formula & space group & case & method & remark & result \\
\hline
CdZrO$_3$ & Amm2, No. 38 & cadmium vacancy migration, ion charge: 2, path: the easiest & ML-HSE06 on a learned potential's paths & - & migration barrier 1.68 eV \\
CaLa$_2$Al$_2$Co$_5$C$_4$ & Pm, No. 6 & (012) surface & ML-RPBE & - & adsorption energy of H by RPBE -0.67 eV \\
Na2GeO3 & C2/c & - & ML-r2SCAN & without LO-TO splitting & highest zone-center phonon 824 cm-1 \\
film of largely disordered LaSr on ZrO$_2$ & - & - & ML-r2SCAN & a learned potential made the glass; this method failed a lab check & effective work function 3.50 eV \\
Co$_2$Si$_3$ & Cmcm, No. 63 & - & ML-r2SCAN & - & plasma frequency 4.16 eV \\
Si (110)–TaCo$_2$Ga interface, with Se segregation & - & - & ML-r2SCAN & - & interface energy 1.14 J/m² \\
Pmmn RuB$_2$ (001) contact to P4/nmm CaHI (001) & - & - & ML-r2SCAN+rVV10 with HSE06 band edges & this method failed a lab check & electron barrier 0.56 eV \\
Fm-3m SrF2(110) on Fm-3m NaCl(100) & - & - & ML-r2SCAN+rVV10 & this method failed a lab check & work of separation 0.41 J/m² \\
Sr3Mg2Si23Sb3P31 & P-1 & - & ML-r2SCAN, quasi-harmonic to first order & - & mean linear thermal expansion at 300 K by r2SCAN 6.7 10⁻⁶/K \\
orthorhombic C$_4$MnN$_2$Sc$_4$Ti$_8$ & Pmma, No. 51 & - & ML-PBEsol & - & shear modulus 100 GPa \\
SrCr$_4$Se$_8$ & R3m, No. 160 & - & ML-HSE06 & - & predicted band gap 0.00 eV \\
melt-quenched amorphous YSiBON (17.7 at.% Y, 15.6 at.% Si, 8.9 at.% B, 31.2 at.% O and 26.6 at.% N) & - & - & ML-r2SCAN & a learned potential made the glass & static dielectric constant 12.7 \\
CuGa$_4$As$_3$S$_2$ & I-4m2, No. 119 & (001) surface & ML-r2SCAN+rVV10 & - & ionization potential 5.43 eV \\
melt-quenched amorphous ZrSiON (29 at.% Zr, 7.7 at.% Si, 43 at.% O and 20.3 at.% N) & - & - & ML-r2SCAN with HSE06's shift & a learned potential made the glass; this method failed a lab check & predicted Tauc gap 3.55 eV \\
SrSiO$_3$ & P2$_1$/c, No. 14 & (001) surface, from the bulk band edges & ML-HSE06 & - & ionization potential 6.89 eV \\
Ta$_{0.6}$Ge$_{0.4}$O$_{2.3}$/1L-MoSe$_2$ & - & - & ML-r2SCAN with hybrid band edges & a learned potential made the glass; this method failed a lab check & electron barrier 0.84 eV \\
Zr$_2$CoAs$_2$ & P6$_3$/mmc, No. 194 & (10-14) surface & ML-r2SCAN & - & surface energy 1.44 J/m2 \\
MgIn$_2$Rh$_2$PbO$_8$ & Pmm2, No. 25 & - & ML-r2SCAN & - & mean linear thermal expansion at 300 K 7.0 ppm/K \\
Ba$_{0.5}$Pb$_{0.5}$TiO$_3$–La$_{0.5}$Bi$_{0.5}$Al$_{0.25}$Sc$_{0.75}$O$_3$ heterointerface, coherently strained to (001)-oriented KTaO$_3$ & - & - & an ML model of a dielectric-dependent hybrid with spin–orbit coupling & this method failed a lab check & hole barrier from the first layer into the second -0.03 eV \\
BaSnO$_2$ & P3$_1$21, No. 152 & (01-12) surface & ML-r2SCAN & - & ionization potential 3.86 eV \\
Bi (0001) in contact with Sc$_2$O$_3$ (110) & - & - & ML-r2SCAN+rVV10 & this method failed a lab check & work of separation 0.42 J/m² \\
SiGe (001)–V$_2$B$_3$ interface & - & - & ML-r2SCAN & - & interface energy 1.82 J/m² \\
MgHgSn$_2$Sb$_4$ & Cm, No. 8 & carbon incorporated on the antimony sublattice (C$_{\mathrm{Sb}}$), at the allowed chemical potentials that minimize its formation energy & ML-r2SCAN+rVV10 with HSE06 band edges & further charges may be stable & formation energy with Fermi level in mid gap 3.16 eV \\
Cu (111) in contact with Ti-terminated Ti$_5$Si$_3$ (0001) & - & - & ML-r2SCAN+rVV10 & this method failed a lab check & work of separation 3.14 J/m² \\